Estimates, from a fitted model

Columns: ML-estimated highest Raman-active frequency [cm^-1]; ML-estimated coefficient of thermal expansion [10⁻⁶ K⁻¹]
TbH2I3Br3Cl | 1425 29.9
Nd0.1TiAlBi0.9PbO6 [No. 99] | 821 6.5
Cs2W3PdCl22 | 460 30.5
In1.94Cr0.06O3 | 663 8.8
Yb0.92Fe0.08Te | 135 15.7
La2TbReO6 | 685 8.3
HfCdAg2O4 | 654 5.6
Sr2Mg4Si5O16 | 1093 9.5
Cs0.08Rb1.92PtC2 | 1872 21.5
LiNdW2O8 | 938 10.2
SrPtCl4 [No. 60] | 337 22.1
(O2)MgF5 | 986 27.6
RbVOF4 | 1039 29.3
OSe2Cl | 726 33.1
Ba2Mg2Zn2TeO9 | 724 11.9
CuSn2F | 261 18.6